A fitted model's guesses for possibly hypothetical materials.

ML-r²SCAN+rVV10 gives monoclinic indium sulphide(010) surface (Cm) an ionisation energy of 6.31 eV. ML-r²SCAN+rVV10 gives triclinic C₂₂H₂₆Cl₂TiN₂O₄ (P1̄) an average electron effective mass of 18.1 m0.